Machine-learning estimates for known or invented materials (not calculations).

Compound, Space group, Method, Result
orthorhombic LaZn7Ni27SbW3, Pmma, ML-r²SCAN, plasma frequency ω_p 2.09 eV
orthorhombic Hg6In5Bi intermetallic, Cmmm, ML-r²SCAN, plasma frequency ω_p 7.11 eV
tetragonal Mg3Rh2Pd intermetallic, P4/mmm, ML-r²SCAN, plasma frequency ω_p 5.80 eV
monoclinic Ba2Pd6GeSb, C2/m, ML-r²SCAN, plasma frequency ω_p 2.86 eV
monoclinic La6C3O2Br, C2/m, ML-r²SCAN, plasma frequency ω_p 2.62 eV
Sc6Rh2Bi, Immm, ML-r²SCAN, plasma frequency ω_p 1.47 eV
cubic zirconium ruthenium boride ZrRu3B, Pm-3m, ML-r²SCAN, plasma frequency ω_p 4.45 eV
cubic MgNiCuZn intermetallic, F-43m, ML-r²SCAN, plasma frequency ω_p 7.81 eV
orthorhombic Ba4Zn6InSn8Pd, Cmcm, ML-r²SCAN, plasma frequency ω_p 3.53 eV
La4PtAl12, Im-3m, ML-r²SCAN, plasma frequency ω_p 3.05 eV
tetragonal TaPd2Cu intermetallic, I4/mmm, "ML-r2SCAN, from the Fermi surface", ⟨ω_p⟩ 3.15 eV
tetragonal Ba8SrAlZn5 intermetallic, I4/mcm, ML-r²SCAN, plasma frequency ω_p 1.95 eV
tetragonal TiPd6Au intermetallic, P4/mmm, ML-r²SCAN, plasma frequency ω_p 4.29 eV
monoclinic lanthanum cobalt germanide La10Co3Ge2, P2/m, ML-r²SCAN, plasma frequency ω_p 1.66 eV
orthorhombic rhodium platinum boride Rh3Pt3B2, Cmcm, ML-r²SCAN, plasma frequency ω_p 4.57 eV
tetragonal lutetium yttrium rhodium boride LuYRh8B8, P-4m2, ML-r²SCAN, plasma frequency ω_p 3.04 eV